A fitted model's guesses for real and hypothetical materials.

At the ML-r²SCAN level, MnCo$_2$Al$_9$ in I4$_1$/amd shows a mean sound velocity v$_m$ of 4.51 km s⁻¹. According to ML-r²SCAN, YHf3Ti4Mn4Si4 in Cm has a mean sound velocity v$_m$ of 3.66 km s⁻¹. At the ML-r²SCAN level, Sr$_3$Fe$_4$Zn$_4$ in Immm shows a mean sound velocity v$_m$ of 2.33 km s⁻¹. At the ML-r²SCAN level, Co4Ni3Pt in Pmma shows a mean sound velocity v$_m$ of 3.29 km s⁻¹.